Within ML-r²SCAN, Tb2RhTi4Si2 in #139 is found to have a volumetric mass density of 6.5 g/cm^3.
Rb3SbS4 in #62 was studied in ML-r²SCAN+rVV10 shifted to the HSE06 gap, where its Abbe number Vd equals 15.
La2CoSi4 in #38 was studied in ML-r²SCAN, where its magnitude of the spin polarization at the Fermi level equals 0 %.
Au3SiS4 in I-42m was studied in ML-r²SCAN, where its Poisson's ratio equals 0.40.
LaPd2B2C in #139 was studied in ML-r²SCAN, where its visible transmittance T_vis at a film thickness of 10 nm equals 35 %.
Within ML-r²SCAN, Ti2ScZr2S6 in P-31m is found to have a ħω_p (max) of 3.0 eV.
Within ML-r²SCAN, Ta6Ga9Co2Ru3O30 in #60 is found to have a maximum spin moment within an atomic sphere of 2.4 μ_B.
Within ML-r²SCAN+rVV10, AgKY2S4 in #187 is found to have a conduction-band effective mass along c of 1.4 m_0.